Learned estimates of DFT results for possibly hypothetical materials (not simulated directly).

ML-r2SCAN on a learned potential's paths run on hexagonal GaMgGe (P6_3/mmc), Mg(i) diffusion, path: the easiest finished: migration barrier = 0.24 eV
ML-HSE06 on a learned potential's paths run on monoclinic lanthanum pyrosilicate (La2Si2O7) (P2_1/c), V(La) migration, ion charge: 3, path: the easiest finished: migration barrier = 2.16 eV